Q: What does ML-HSE06 + spin-orbit coupling give for the interface of Zn₀.₀₆₂₅Cd₀.₄₃₇₅Mg₀.₅Se with Mg₀.₅₆₂₅Zn₀.₄₃₇₅Te on a (110) CdTe substrate (remark: this method failed a lab check)?
A: The hole barrier from the first layer into the second is -0.57 eV.

Task: estimate the ML-HSE06 + spin-orbit coupling result for the interface of CdSe with ZnTe₀.₆₂₅Se₀.₃₇₅ on a (001) GaSb substrate (remark: this method failed a lab check).
Answer: hole barrier from the first layer into the second -0.66 eV

Q: What does ML-HSE06 + spin-orbit coupling give for Al0.625Ga0.375N/In0.375Al0.625N on Al0.8125Ga0.1875N(0001) (remark: this method failed a lab check)?
A: The hole barrier from the first layer into the second is -0.62 eV.

Q: What does ML-HSE06 + spin-orbit coupling give for the interface of Ga₀.₃₁₂₅In₀.₆₈₇₅As with In₀.₃₁₂₅Al₀.₃₇₅Ga₀.₃₁₂₅As on a (001) GaAs substrate (remark: this method failed a lab check)?
A: The hole barrier from the first layer into the second is 0.32 eV.

Q: What does ML-HSE06 + spin-orbit coupling give for Si0.25Ge0.65625Sn0.09375/Al0.875Ga0.125As on Ge(001) (remark: this method failed a lab check)?
A: The hole barrier from the first layer into the second is 1.07 eV.

Task: estimate the ML-HSE06 + spin-orbit coupling result for the interface of Ga₀.₂₅Al₀.₇₅P with Al₀.₈₇₅In₀.₁₂₅P on a (001) GaP₀.₈₇₅Sb₀.₁₂₅ substrate (remark: this method failed a lab check).
Answer: hole barrier from the first layer into the second 0.09 eV

Q: What does ML-HSE06 + spin-orbit coupling give for the interface of Al₀.₆₈₇₅In₀.₃₁₂₅P with GaP₀.₈₁₂₅As₀.₁₈₇₅ on a (001) GaAs substrate (remark: this method failed a lab check)?
A: The hole barrier from the first layer into the second is -0.58 eV.

Task: estimate the ML-HSE06 + spin-orbit coupling result for the interface of InP₀.₂₅As₀.₇₅ with InP₀.₁₂₅As₀.₈₇₅ on a (001) AlSb substrate (remark: this method failed a lab check).
Answer: hole barrier from the first layer into the second -0.02 eV

Task: estimate the ML-HSE06 + spin-orbit coupling result for the interface of Al₀.₁₂₅Ga₀.₈₇₅As₀.₆₈₇₅Sb₀.₃₁₂₅ with Al₀.₉₃₇₅Ga₀.₀₆₂₅As₀.₆₈₇₅Sb₀.₃₁₂₅ on a (001) GaAs substrate (remark: this method failed a lab check).
Answer: hole barrier from the first layer into the second 0.37 eV

Task: estimate the ML-HSE06 + spin-orbit coupling result for In0.125Al0.875Sb/Al0.375Ga0.625As0.8125Sb0.1875 on AlAs0.75Sb0.25(001) (remark: this method failed a lab check).
Answer: hole barrier from the first layer into the second 0.61 eV

Q: What does ML-HSE06 + spin-orbit coupling give for the interface of Ga₀.₅₆₂₅Al₀.₄₃₇₅As with Al₀.₆₈₇₅In₀.₃₁₂₅P on a (001) GaP substrate (remark: this method failed a lab check)?
A: The hole barrier from the first layer into the second is 0.71 eV.

Task: estimate the ML-HSE06 + spin-orbit coupling result for MgSe/CdSe0.6875Te0.3125 on Zn0.52Cd0.48Se(001) (remark: this method failed a lab check).
Answer: hole barrier from the first layer into the second -1.46 eV

Task: estimate the ML-HSE06 + spin-orbit coupling result for the interface of Ge₀.₂₁₈₇₅Si₀.₇₈₁₂₅ with Ge₀.₉₆₈₇₅Si₀.₀₃₁₂₅ on a (001) Si substrate (remark: this method failed a lab check).
Answer: hole barrier from the first layer into the second -0.79 eV

Task: estimate the ML-HSE06 + spin-orbit coupling result for the interface of Sn₀.₀₆₂₅Ge₀.₉₃₇₅ with Si₀.₇₁₈₇₅Ge₀.₂₁₈₇₅Sn₀.₀₆₂₅ on a (001) Si₀.₇₈₁₂₅Ge₀.₂₁₈₇₅ substrate (remark: this method failed a lab check).
Answer: hole barrier from the first layer into the second 0.72 eV

Task: estimate the ML-HSE06 + spin-orbit coupling result for the interface of Ga₀.₆₈₇₅Al₀.₃₁₂₅Sb with AlAs on a (110) In₀.₃₇₅Ga₀.₆₂₅As substrate (remark: this method failed a lab check).
Answer: hole barrier from the first layer into the second 1.38 eV

Q: What does ML-HSE06 + spin-orbit coupling give for the interface of Ga₀.₆₈₇₅In₀.₃₁₂₅As with Mg₀.₇₅Cd₀.₂₅S on a (001) GaAs substrate (remark: this method failed a lab check)?
A: The hole barrier from the first layer into the second is 2.28 eV.

Q: What does ML-HSE06 + spin-orbit coupling give for the interface of Cd₀.₆₈₇₅Zn₀.₃₁₂₅Se with MgTe₀.₀₆₂₅Se₀.₉₃₇₅ on a (001) In₀.₃₁₂₅Ga₀.₆₈₇₅Sb substrate (remark: this method failed a lab check)?
A: The hole barrier from the first layer into the second is 0.54 eV.

Q: What does ML-HSE06 + spin-orbit coupling give for the interface of Ga₀.₃₁₂₅Al₀.₆₈₇₅Sb with Al₀.₁₈₇₅In₀.₈₁₂₅P on a (001) GaSb substrate (remark: this method failed a lab check)?
A: The hole barrier from the first layer into the second is 0.59 eV.

Task: estimate the ML-HSE06 + spin-orbit coupling result for the interface of Ge₀.₉₀₆₂₅Si₀.₀₉₃₇₅ with In₀.₅₆₂₅Ga₀.₄₃₇₅As₀.₁₂₅P₀.₈₇₅ on a (001) GaAs substrate (remark: this method failed a lab check).
Answer: hole barrier from the first layer into the second 0.81 eV

Q: What does ML-HSE06 + spin-orbit coupling give for the interface of MgO with Al₀.₈₁₂₅In₀.₁₈₇₅N on a (0001) ZnO substrate (remark: this method failed a lab check)?
A: The hole barrier from the first layer into the second is -0.42 eV.

Q: What does ML-HSE06 + spin-orbit coupling give for the interface of AlP with Si₀.₀₆₂₅Ge₀.₉₀₆₂₅Sn₀.₀₃₁₂₅ on a (001) Si₀.₂₅Ge₀.₇₅ substrate (remark: this method failed a lab check)?
A: The hole barrier from the first layer into the second is -1.58 eV.

Task: estimate the ML-HSE06 + spin-orbit coupling result for the interface of Ga₀.₅₆₂₅In₀.₄₃₇₅As with CdSe₀.₈₇₅S₀.₁₂₅ on a (110) InP substrate (remark: this method failed a lab check).
Answer: hole barrier from the first layer into the second 0.77 eV

Q: What does ML-HSE06 + spin-orbit coupling give for the interface of Ga₀.₆₂₅Al₀.₃₇₅Sb with In₀.₀₆₂₅Al₀.₆₂₅Ga₀.₃₁₂₅Sb on a (001) In₀.₇₇Ga₀.₂₃P substrate (remark: this method failed a lab check)?
A: The hole barrier from the first layer into the second is 0.10 eV.

Task: estimate the ML-HSE06 + spin-orbit coupling result for the interface of Al₀.₃₁₂₅Ga₀.₆₈₇₅P₀.₈₁₂₅Sb₀.₁₈₇₅ with Al₀.₁₂₅Ga₀.₈₇₅As₀.₈₁₂₅Sb₀.₁₈₇₅ on a (110) GaAs substrate (remark: this method failed a lab check).
Answer: hole barrier from the first layer into the second -0.41 eV

Q: What does ML-HSE06 + spin-orbit coupling give for the interface of GaAs with Al₀.₇₅In₀.₂₅P on a (001) AlSb substrate (remark: this method failed a lab check)?
A: The hole barrier from the first layer into the second is 0.65 eV.

Q: What does ML-HSE06 + spin-orbit coupling give for In0.25Al0.75Sb/GaAs0.9375P0.0625 on GaSb(001) (remark: this method failed a lab check)?
A: The hole barrier from the first layer into the second is 0.03 eV.

Q: What does ML-HSE06 + spin-orbit coupling give for the interface of Ga₀.₃₁₂₅In₀.₆₈₇₅As with Ga₀.₅Al₀.₅As on a (001) GaAs substrate (remark: this method failed a lab check)?
A: The hole barrier from the first layer into the second is 0.52 eV.

Q: What does ML-HSE06 + spin-orbit coupling give for the interface of Ge₀.₁₈₇₅Si₀.₈₁₂₅ with GaAs on a (001) Si₀.₇₅Ge₀.₂₅ substrate (remark: this method failed a lab check)?
A: The hole barrier from the first layer into the second is -0.29 eV.

Q: What does ML-HSE06 + spin-orbit coupling give for the interface of In₀.₈₇₅Al₀.₁₂₅As₀.₇₅Sb₀.₂₅ with GaSb on a (001) InP substrate (remark: this method failed a lab check)?
A: The hole barrier from the first layer into the second is -0.45 eV.

Q: What does ML-HSE06 + spin-orbit coupling give for In0.625Al0.0625Ga0.3125As/Al0.3125Ga0.6875As0.625Sb0.375 on InP(001) (remark: this method failed a lab check)?
A: The hole barrier from the first layer into the second is -0.22 eV.

Q: What does ML-HSE06 + spin-orbit coupling give for InAs0.9375P0.0625/InAs0.625P0.375 on InAs(110) (remark: this method failed a lab check)?
A: The hole barrier from the first layer into the second is 0.09 eV.

Task: estimate the ML-HSE06 + spin-orbit coupling result for In0.875Al0.125As0.125P0.875/Cd0.875Mg0.125S on In0.125Al0.0625Ga0.8125As(001) (remark: this method failed a lab check).
Answer: hole barrier from the first layer into the second 1.12 eV